Estimated by a model fitted to DFT

Compound & Functional & Remark & Result \\
\hline
cubic ZrRu (111) on CsCl-type NdHg (110) & ML-estimated r2SCAN+rVV10 & - & ideal work of separation (W_sep) 3.1 J/m2 \\
hexagonal Ru (10-11) on rhombohedral Ti2O3 (11-20) & ML-estimated r2SCAN+rVV10 & - & ideal work of separation (W_sep) 3.1 J/m2 \\
orthorhombic Ru5Si3 (010) on orthorhombic Nb2B3 (010) & ML-estimated r2SCAN+rVV10 & - & ideal work of separation (W_sep) 4.8 J/m2 \\
LaAlO3 (10−10) (rhombohedral perovskite structure)/Pt (111) interface & ML-estimated r2SCAN+rVV10 & this method failed a lab check: a work of adhesion's change between two substrates & separation work 1.1 J/m2 \\
tetragonal MnIr (101) on monoclinic Al2O3 (100) & ML-estimated r2SCAN+rVV10 & this method failed a lab check: work of separation & ideal work of separation (W_sep) 1 J/m2 \\
I4/m Ta4N5(001) on Fm-3m Co(100) & ML-estimated r2SCAN+rVV10 & - & ideal work of separation (W_sep) 2.7 J/m2 \\
P6222 NbGe2(0001) on P6/mmm TiB2(10-12) & ML-estimated r2SCAN+rVV10 & - & ideal work of separation (W_sep) 3.4 J/m2 \\
cubic LiZn (111) on cubic NbC (100) & ML-estimated r2SCAN+rVV10 & - & ideal work of separation (W_sep) 1.5 J/m2 \\